Approximate values from a learned model for real and hypothetical materials (not first-principles results).

With ML-r2SCAN+rVV10, we obtain for W(110) on B-ended AlB2(0001) (aluminium diboride structure) (remark: this method failed a lab check) a work of separation (WoS) of 5.26 J m-2. With ML-r2SCAN meta-GGA, we obtain for monoclinic BaB2Sn2 (C2/m) a free-carrier plasma frequency of 3.03 eV. Calculations on Fm-3m Yb(111) on I4mm Pb2ZrTiO6(110) [perovskite (100)] with ML-r2SCAN+rVV10 with HSE06 band edges (remark: this method failed a lab check) yield a Schottky barrier to the conduction band of 0.25 eV. Calculations on Sc2Ti2MnPRh (Cm) with ML-r2SCAN meta-GGA yield a bulk modulus B_0 of 113 GPa.